Approximate values: calculated results with some random noise added.

For a CaI2/SnS heterobilayer (remark: this method failed a lab check: barrier for holes), the hole barrier from the lower sheet into the upper at the approximate r²SCAN+rVV10 with HSE06 band edges level of theory is 2.30 eV.
Next is a ZnPS3/SnSb2Te4 heterobilayer (remark: this method failed a lab check: barrier for holes), where approximate r²SCAN+rVV10 with HSE06 band edges puts the hole barrier from the lower sheet into the upper at 2.0 eV.
The table lists the approximate r²SCAN+rVV10 with HSE06 band edges hole barrier from the lower sheet into the upper for a PtSeTe/WSi2N4 heterobilayer (remark: this method failed a lab check: barrier for holes) as -1.1 eV.
Checked the approximate r²SCAN+rVV10 with HSE06 band edges hole barrier from the lower sheet into the upper for CaI2 on phosphorene (remark: this method failed a lab check: barrier for holes) and got 1.87 eV.
According to approximate r²SCAN+rVV10 with HSE06 band edges, the hole barrier from the lower sheet into the upper for a PtSe2/BiTeI heterobilayer (remark: this method failed a lab check: barrier for holes) equals -0.06 eV.
We consider a GaS/ZrNCl heterobilayer (remark: this method failed a lab check: barrier for holes), for which the approximate r²SCAN+rVV10 with HSE06 band edges hole barrier from the lower sheet into the upper is -0.6 eV.
The hole barrier from the lower sheet into the upper for a WTe2/MoSe2 heterobilayer (remark: this method failed a lab check: barrier for holes), according to approximate r²SCAN+rVV10 with HSE06 band edges, is -1.0 eV.
Next is a PtO2/HfNCl heterobilayer (remark: this method failed a lab check: barrier for holes), where approximate r²SCAN+rVV10 with HSE06 band edges puts the hole barrier from the lower sheet into the upper at 0.5 eV.
According to approximate r²SCAN+rVV10 with HSE06 band edges, the hole barrier from the lower sheet into the upper for AlOCl on Mo0.25W0.75S2 (remark: this method failed a lab check: barrier for holes) equals 2.93 eV.
